Predictions of a model fitted to DFT (not first-principles results):

Calculations on cubic CsF(100) on cubic AlAs(100) with ML-r2SCAN+rVV10 yield a potential step due to the interface dipole of -3.3 eV.

With ML-r2SCAN+rVV10, we obtain for orthorhombic AgCu2PS4(110) on rhombohedral RbTbS2(10-11) a potential step due to the interface dipole of 1.5 eV.

With ML-r2SCAN+rVV10, we obtain for tetragonal CdSnAs2(101) on cubic Ag2O(110), lattice match 3 a potential step due to the interface dipole of 0.2 eV.

Calculations on cubic KMgF3(100) on tetragonal BaO2(001), lattice match 2 with ML-r2SCAN+rVV10 yield a potential step due to the interface dipole of 0.4 eV.

Calculations on P63/mmc PtSb(10-11) on F-43m CdTe(110) with ML-r2SCAN+rVV10 yield a potential step due to the interface dipole of 0.4 eV.

With ML-r2SCAN+rVV10, we obtain for monoclinic HfO2(11-1) on monoclinic AlGa3N4(010) [wurtzite (11-20)] a potential step due to the interface dipole of 0.0 eV.

Calculations on cubic TiW(110) [bcc (110)] on monoclinic BaTi2O5(10-1) with ML-r2SCAN+rVV10 yield a potential step due to the interface dipole of 0.7 eV.

With ML-r2SCAN+rVV10, we obtain for face-centered cubic Pt(110) on rhombohedral InBO3(10-11) a potential step due to the interface dipole of 0.3 eV.

Calculations on cubic GaSb(100) on tetragonal Sm2O2Te(103) with ML-r2SCAN+rVV10 yield a potential step due to the interface dipole of 1.1 eV.

Calculations on TiO2(110) (P4_2/mnm) on orthorhombic Si2N2O(110) with ML-r2SCAN+rVV10 yield a potential step due to the interface dipole of -0.8 eV.

Calculations on I4/mmm TiAl3(001) on P4mm PbTiO3(100) with ML-r2SCAN+rVV10 yield a potential step due to the interface dipole of 0.6 eV.

With ML-r2SCAN+rVV10, we obtain for hexagonal Zr5Al3C(10-10) on cubic Ge(110), lattice match 2 a potential step due to the interface dipole of 0.0 eV.

With ML-r2SCAN+rVV10, we obtain for F-43m CuCl(110) on Pm-3m K3OI(100) a potential step due to the interface dipole of 2.4 eV.

Calculations on cubic In2O3(100) on B3 AlSb(100) with ML-r2SCAN+rVV10 yield a potential step due to the interface dipole of -0.2 eV.

Calculations on trigonal ThCu2P2(0001) on tetragonal InGaSb2(100) [zincblende (110)] with ML-r2SCAN+rVV10 yield a potential step due to the interface dipole of 0.2 eV.

With ML-r2SCAN+rVV10, we obtain for monoclinic Pb2O3(100) on zinc-blende BN(110) a potential step due to the interface dipole of -1.3 eV.

With ML-r2SCAN+rVV10, we obtain for orthorhombic Bi2O2S(021) on cubic Si(111), lattice match 2 a potential step due to the interface dipole of -1.0 eV.

Calculations on monoclinic SrAl4O7(001) on rhombohedral NaInSe2(11-20), lattice match 2 with ML-r2SCAN+rVV10 yield a potential step due to the interface dipole of 0.3 eV.

Calculations on cubic YNiBi(110) on cubic SrSe(100) with ML-r2SCAN+rVV10 yield a potential step due to the interface dipole of 1.2 eV.

With ML-r2SCAN+rVV10, we obtain for trigonal CaI2(0001) on C-type Lu2Si2O7(110) a potential step due to the interface dipole of -0.3 eV.

Calculations on hexagonal Pt2B(0001) on trigonal GaPO4(10-10) with ML-r2SCAN+rVV10 yield a potential step due to the interface dipole of -0.5 eV.

With ML-r2SCAN+rVV10, we obtain for rhombohedral CdCl2(0001) on Nd2GeI2(0001) (R-3m) a potential step due to the interface dipole of 0.0 eV.

With ML-r2SCAN+rVV10, we obtain for tetragonal Ca2ZnN2(001) on rhombohedral Tl2O(0001) a potential step due to the interface dipole of -1.8 eV.

Calculations on R3m MoS2(0001) on Fdd2 Sr3P4(110) with ML-r2SCAN+rVV10 yield a potential step due to the interface dipole of 1.3 eV.